These calculated values have been blurred a little, so none is exact

{"formula": "rutile SnO2", "case": "Zn on the Sn sublattice adjacent to a vacancy on the O sublattice", "xc": "approximate HSE06", "thermodynamic +2/+1 level above the valence band [eV]": -0.09}
{"formula": "monoclinic ZrO2", "sg": "P21/c", "case": "Cl on O's site next to F on O's site", "xc": "approximate HSE06", "binding energy when E_F lies at mid-gap [eV]": 0.06}
{"formula": "m-HfO2", "case": "Si on Hf's site next to interstitial Li", "xc": "approximate HSE06", "remark": "some electrons of Si_Hf(-2) may be the host's own", "energy released by the reaction Si_Hf(-2) + Li_i(+1) → Si_Hf–Li_i(-1) [eV]": 1.8}
{"formula": "La2O3", "sg": "P-3m1", "case": "vacancy-mediated N diffusion, hexagonal, on O's site, paired with a vacancy of O, charge -1", "xc": "approximate r2SCAN", "remark": "At the highest saddle the closed shell isn't the lowest electronic state", "migration barrier (within the (0 0 1) plane) [eV]": 2.26}
{"formula": "alpha-quartz SiO2", "sg": "P3221", "case": "Ge on Si's site next to N on O's site", "xc": "approximate HSE06", "neutral-state association energy [eV]": 0.33}
{"formula": "theta-Al2O3", "case": "H_i defect and a single Hf atom replacing Al on neighbouring sites", "xc": "approximate HSE06", "binding energy of the pair in charge state -1 [eV]": 0.81}
{"formula": "4H-SiC", "case": "Be on the Si site beside Al in place of one Si atom", "xc": "approximate HSE06", "E(0/-1) − E_VBM [eV]": -0.12}
{"formula": "zincite (ZnO)", "case": "extra H atom between lattice sites next to the S_O substitutional defect", "xc": "approximate HSE06", "binding energy of the pair in charge state +1 [eV]": 0.41}
{"formula": "diamond-cubic Ge", "sg": "Fd-3m", "case": "Sb atom occupying a Ge site beside Ga on the Ge site", "xc": "approximate HSE06", "E_B (neutral) [eV]": 0.99}
{"formula": "bulk 2H-WS2", "case": "oxygen on the sulfur site next to rhenium in place of one tungsten atom", "xc": "approximate HSE06", "depth of the +1/0 level below the CBM [eV]": 0.33}
{"formula": "Co", "case": "W_Co + V_Co complex, hcp", "xc": "approximate r2SCAN", "hopping barrier for long-range diffusion (in all three dimensions) [eV]": 0.27}
{"formula": "wurtzite AlN", "sg": "P63mc", "case": "Hf_Al-Ti_Al pair", "xc": "approximate HSE06", "remark": "at or just beyond a band edge in HSE06", "transition level below conduction band (-1/-2) [eV]": 0.33}
{"formula": "GaSb", "sg": "F-43m", "case": "interstitial P diffusion, zinc-blende, charge -1", "xc": "approximate HSE06", "remark": "The final single points moved r2SCAN's barrier by +0.25 eV, so it depends on the k-points, or on which electronic state a run finds", "rate-limiting migration barrier (in all three dimensions) [eV]": 0.75}
{"formula": "fluorite CaF2", "case": "O on the F site paired with a F vacancy carrying total charge 0", "xc": "approximate HSE06", "long-range migration barrier (in all three dimensions) [eV]": 1.53}
{"formula": "W", "case": "Ru(W) diffusing via V(W), bcc", "xc": "approximate r2SCAN", "migration barrier (in all three dimensions) [eV]": 2.13}
{"formula": "ZnS", "sg": "F-43m", "case": "+1 state of vacancy-assisted N on S sites (with V_S), zinc-blende", "xc": "approximate r2SCAN", "migration enthalpy (in all three dimensions) [eV]": 3.17}
{"formula": "bixbyite Y2O3", "case": "N occupying one O site and the N_O substitutional defect on neighbouring sites", "xc": "approximate HSE06", "complex binding energy, N_O(+1) + N_O(+2) → N_O–N_O(+3) [eV]": 4.67}
{"formula": "zinc-blende GaP", "case": "Cd_Ga-V_Ga pair", "xc": "approximate HSE06", "remark": "Cd_Ga–v_Ga can rearrange into a lower defect; v_Ga can rearrange into a lower defect", "binding energy with the Fermi level at the conduction band's bottom [eV]": -0.65}
{"formula": "Si-I", "case": "one P atom in place of a host Si atom and the Si vacancy side by side", "xc": "approximate HSE06", "remark": "the host may rearrange around v_Si(-2)", "binding energy with the Fermi level at the conduction band's bottom [eV]": 1.64}
{"formula": "Ga2O3", "case": "Zn substituting Ga and migrating via a Ga vacancy, q = -4, β-phase", "xc": "approximate HSE06", "remark": "The guest and the vacancy have formal charges of one sign, so they may repel, and be kept together only by the definition", "rate-limiting migration barrier (along [0 0 1]) [eV]": 1.91}
{"formula": "beta-Si3N4", "sg": "P63/m", "case": "complex of P replacing a Si atom and P in place of one Si atom", "xc": "approximate HSE06", "transition level above valence band (0/-2) [eV]": 4.97}
{"formula": "wurtzite BeO", "case": "O vacancy paired with interstitial H", "xc": "approximate HSE06", "binding energy, neutral complex from neutral partners [eV]": 2.7}
{"formula": "crystalline InGaZnO4, with Ga and Zn ordered in rows", "case": "Br on interstitial sites, q = -1", "xc": "approximate r2SCAN", "remark": "r2SCAN's barrier changed by -0.40 eV from the smaller supercell to the larger, so it may not be converged in the cell's size; In r2SCAN another form that isn't compact lies up to 0.2 eV below the one that the barrier counts from", "long-range migration barrier (along [0 1 0]) [eV]": 0.59}
{"formula": "SiGe", "case": "Cr_int, q = +1, ordered zinc-blende, unpaired electrons: 5", "xc": "approximate r2SCAN", "long-range migration barrier (in all three dimensions) [eV]": 0.1}
{"formula": "hexagonal GaN", "case": "F interstitial with substitutional B on the Ga site as its nearest neighbour", "xc": "approximate HSE06", "remark": "B_Ga–F_i can rearrange into a lower defect; F_i can rearrange into a lower defect", "charge-conserving binding energy for B_Ga(0) + F_i(0) → B_Ga–F_i(0) [eV]": 1.22}
{"formula": "zinc-blende InP", "case": "one Se atom in place of a host P atom paired with Se substituting for P at nearest-neighbour distance", "xc": "approximate HSE06", "binding energy for E_F pinned at the conduction band's bottom [eV]": -0.48}
{"formula": "hafnon (HfSiO4)", "case": "F in place of one O atom paired with an Y_Hf substitution", "xc": "approximate HSE06", "binding energy of the neutral pair [eV]": 6.25}
{"formula": "Hf0.5Zr0.5O2 in hafnia's polar orthorhombic form, with Hf and Zr in alternate (001) planes", "case": "La at a site normally held by Hf paired with a single Ta atom replacing Hf at nearest-neighbour distance", "xc": "approximate HSE06", "transition level above valence band (+1/0) [eV]": 0.72}
{"formula": "C", "sg": "Fd-3m", "case": "As_C-C_i complex", "xc": "approximate HSE06", "fixed-charge binding energy for As_C(0) + C_i(-1) → As_C–C_i(-1) [eV]": 5.16}
{"formula": "garnet Y3Al5O12", "case": "In interstitial carrying total charge +1", "xc": "approximate r2SCAN", "migration barrier (in all three dimensions) [eV]": 0.44}
{"formula": "argutite (GeO2)", "case": "O vacancy adjacent to a vacancy on the Ge sublattice", "xc": "approximate HSE06", "remark": "v_Ge–v_O(+2) can rearrange into a lower defect; the host may rearrange around v_Ge–v_O(+2); a lower state of v_Ge–v_O(+2) may be missing; the host may rearrange around v_Ge–v_O(+1); v_Ge–v_O can rearrange into a lower defect", "E_C − ε(+2/+1) [eV]": 2.66}
{"formula": "LaAlO3", "sg": "R-3c", "case": "P(i)^+5, rhombohedral", "xc": "approximate r2SCAN", "remark": "r2SCAN's barrier changed by +0.54 eV from the smaller supercell to the larger, so it may not be converged in the cell's size", "hopping barrier for long-range diffusion (in all three dimensions) [eV]": 0.9}